Machine-learning estimates, not calculations

Calculations on P63/mmc Zr(0001) on P-3m1 La2O3(0001) with estimated r2SCAN+rVV10 (remark: this method failed a lab check: work of separation) yield a work of separation W_sep of 1.75 J/m2.
Calculations on Pnma Sb2S3(101) on F-43m GaP(110) with estimated r2SCAN+rVV10 yield a work of separation W_sep of 0.77 J/m2.
Calculations on the hexagonal NiSb(10-10)/cubic PrB6(111) interface with estimated r2SCAN+rVV10 yield a work of separation W_sep of 0.92 J/m2.
With estimated r2SCAN+rVV10, we obtain for the hexagonal Ti2InN(0001)/hexagonal WN(0001) interface a work of separation W_sep of 6.46 J/m2.
With estimated r2SCAN+rVV10, we obtain for F-43m BN(110) on F-43m TmNiSb(110) a work of separation W_sep of 1.43 J/m2.
With estimated r2SCAN+rVV10, we obtain for the orthorhombic ScGe(111)/β-Mo2N(001) interface a work of separation W_sep of 2.75 J/m2.
With estimated r2SCAN+rVV10, we obtain for P6/mmm TiB2(10-12) on P6/mmm YCu5(10-10) a work of separation W_sep of 3.19 J/m2.
Calculations on the fcc Al(100)/hexagonal YCu5(10-10) interface with estimated r2SCAN+rVV10 yield a work of separation W_sep of 2.67 J/m2.
Calculations on the orthorhombic Fe3C(010)/413 MAX phase AlTi4N3(0001) interface with estimated r2SCAN+rVV10 yield a work of separation W_sep of 4.97 J/m2.
With estimated r2SCAN+rVV10, we obtain for the cubic Mo3Si(110)/orthorhombic BeSiN2(010) interface (remark: this method failed a lab check: work of separation) a work of separation W_sep of 2.97 J/m2.
Calculations on the monoclinic ZrTe3(10-1)/cubic LaNi2(100) interface with estimated r2SCAN+rVV10 yield a work of separation W_sep of 2.35 J/m2.
Calculations on the orthorhombic CuTe(001)/rhombohedral RbHoSe2(10-14) interface with estimated r2SCAN+rVV10 (remark: this method failed a lab check: work of separation) yield a work of separation W_sep of 0.3 J/m2.